Machine-learning estimates, not calculations

{"compound": "α-quartz SiO2", "space_group": "P3221", "system": "carbon atom occupying a silicon site next to rhenium substituting for silicon", "method": "estimated HSE06", "remark": "shallow levels aren't counted", "transition level for +3/+2 relative to the VBM [eV]": 0.75}
{"compound": "beta-Si3N4", "space_group": "P63/m", "system": "C on Si's site next to Zr on Si's site", "method": "ML-predicted HSE06", "remark": "shallow levels aren't counted", "ε(-2/-3) referenced to the valence band edge [eV]": 4.93}
{"compound": "monoclinic HfO2", "space_group": "P21/c", "system": "selenium on the oxygen site paired with tantalum substituting for hafnium", "method": "ML-predicted HSE06", "remark": "shallow levels aren't counted", "ε(+1/0) referenced to the valence band edge [eV]": 4.38}
{"compound": "hexagonal La2O3", "system": "P on O's site next to Te on O's site", "method": "estimated HSE06", "remark": "shallow levels aren't counted", "+8/+7 level relative to the VBM [eV]": 0.49}
{"compound": "ZnTe", "space_group": "F-43m", "system": "hafnium migration by the interstitial mechanism, zinc-blende, charge 0", "method": "ML-r2SCAN", "migration barrier [eV]": 1.44}
{"compound": "ZrO2", "space_group": "P21/c", "system": "Ga_int, q = -1, monoclinic", "method": "ML-estimated r2SCAN", "long-range migration barrier [eV]": 2.23}
{"compound": "wurtzite ZnO", "system": "nearest-neighbor pair of Na at a Zn site and a Ca_Zn substitution", "method": "surrogate HSE06", "defect-pair binding energy for Ca_Zn(0) + Na_Zn(-1) → Ca_Zn–Na_Zn(-1) [eV]": -0.07}
{"compound": "SiGe, ordered as zinc blende (the real alloy is random)", "system": "Se substituting for Ge as a nearest neighbour of a single Na interstitial", "method": "estimated HSE06", "complex binding energy, Se_Ge(0) + Na_i(+1) + e⁻ → Se_Ge–Na_i(0) [eV]": 0.55}
{"compound": "wurtzite GaN", "space_group": "P63mc", "system": "nearest-neighbour configuration of a vacant N site and Cu at an interstitial site", "method": "ML-estimated HSE06", "fixed-charge binding energy for v_N(+1) + Cu_i(+2) → v_N–Cu_i(+3) [eV]": 0.02}
{"compound": "Hf0.5Zr0.5O2 in hafnia's polar orthorhombic form, with Hf and Zr in alternate (001) planes", "system": "Ga_Zr substitution paired with a Si atom occupying a Hf site", "method": "ML-HSE06", "complex binding energy with E_F at the host's own trapped hole's level [eV]": 0.56}
{"compound": "ceria (CeO2)", "space_group": "Fm-3m", "system": "B substituting for Ce next to interstitial H", "method": "estimated HSE06", "neutral binding energy [eV]": 3.6}
{"compound": "3C-SiC", "system": "nearest-neighbour pair of a single Si vacancy and one Ge atom in place of a host Si atom", "method": "surrogate HSE06", "remark": "shallow levels aren't counted", "transition level for +1/0 relative to the VBM [eV]": 0.06}
{"compound": "bulk 2H-WS2", "system": "Hf on W's site next to Sc on W's site", "method": "surrogate HSE06", "binding energy, neutral complex from neutral partners [eV]": 0.23}
{"compound": "Si-I", "system": "Te on Si's site next to interstitial Co", "method": "ML-estimated HSE06", "remark": "shallow levels aren't counted", "+3/+2 ionization level above the VBM [eV]": 0.13}
{"compound": "rutile GeO2", "system": "first-neighbour pair formed by Na at a site normally held by Ge and substitutional Sn on the Ge site", "method": "ML-predicted HSE06", "complex binding energy with E_F at the conduction band's bottom [eV]": -0.05}
{"compound": "tetragonal SrTiO3", "space_group": "I4/mcm", "system": "nearest-neighbour configuration of substitutional Ca on the Ti site and Ta occupying one Ti site", "method": "estimated HSE06", "binding energy associated with Ca_Ti(0) + Ta_Ti(+1) → Ca_Ti–Ta_Ti(+1) [eV]": -0.01}
{"compound": "monoclinic Ga2O3", "system": "N on O's site next to Sn on Ga's site", "method": "ML-estimated HSE06", "neutral-state association energy [eV]": 2.48}
{"compound": "rock-salt MgO", "system": "diffusing Cl interstitials [+1]", "method": "estimated HSE06", "energy barrier for diffusion (excluding formation) [eV]": 1.61}
{"compound": "orthorhombic Si2N2O", "system": "K_Si substitution next to a copper atom at an interstitial site", "method": "ML-HSE06", "Fermi-level-dependent binding energy at mid-gap [eV]": 2.99}
{"compound": "anatase TiO2", "system": "Fe on Ti's site next to Si on Ti's site", "method": "ML-predicted HSE06", "binding energy at E_F = the host's own trapped hole's level [eV]": 0.2}
{"compound": "cubic GaAs", "system": "complex of a single Zn atom replacing Ga and a single Ge atom replacing Ga at nearest-neighbour separation", "method": "surrogate HSE06", "fixed-charge binding energy for Ge_Ga(+1) + Zn_Ga(-1) → Ge_Ga–Zn_Ga(0) [eV]": 0.29}
{"compound": "zinc-blende InP", "space_group": "F-43m", "system": "nearest-neighbour configuration of an interstitial O atom and a single Al atom replacing In", "method": "ML-HSE06", "energy lowering upon pairing, Al_In(0) + O_i(0) → Al_In–O_i(0) [eV]": 0.4}
{"compound": "diamond (C)", "system": "F_i defect with interstitial Mn as its nearest neighbour", "method": "surrogate HSE06", "binding energy of the +1 complex [eV]": 3.01}
{"compound": "CdTe", "space_group": "F-43m", "system": "interstitial La diffusion, zinc-blende, charge +3", "method": "ML-r2SCAN", "migration barrier [eV]": 1.1}
{"compound": "α-Al2O3", "system": "N interstitial as a nearest neighbour of Ni at an interstitial site", "method": "ML-HSE06", "remark": "shallow levels aren't counted", "charge transition level (+4/+3) below the conduction band minimum [eV]": 7.61}
{"compound": "wurtzite BeO", "system": "Zr_Be substitutional defect adjacent to C on the Be sublattice", "method": "estimated HSE06", "binding energy (attraction positive) for C_Be(0) + Zr_Be(+2) → C_Be–Zr_Be(+2) [eV]": 1.33}
{"compound": "diamond-cubic Ge", "space_group": "Fd-3m", "system": "interstitial Na atom as a nearest neighbour of the V_Ge defect", "method": "ML-HSE06", "fixed-charge binding energy for v_Ge(-3) + Na_i(+1) → v_Ge–Na_i(-2) [eV]": 1.25}
{"compound": "InGaZnO4", "space_group": "P2/m", "system": "Sb_In-V_Ga complex, an ordered alloy", "method": "estimated HSE06", "remark": "shallow levels aren't counted", "+2/0 level relative to the VBM [eV]": 1.01}
{"compound": "bixbyite In2O3", "space_group": "Ia-3", "system": "Mn on In's site next to interstitial C", "method": "surrogate HSE06", "binding energy (positive if they attract) (between neutral defects) [eV]": 0.99}
{"compound": "hafnon, HfSiO4", "system": "Ge on the Si sublattice immediately neighbouring a vacancy left by a missing Hf atom", "method": "ML-estimated HSE06", "E_B (neutral) [eV]": 0.34}
{"compound": "YOF", "space_group": "R-3m", "system": "interstitial Bi diffusion, rhombohedral, charge +5", "method": "ML-HSE06", "diffusion barrier [eV]": 2.68}
{"compound": "TiSi2", "system": "H_Si–V_Si complex, C54", "method": "ML-estimated r2SCAN", "activation energy for migration [eV]": 0.7}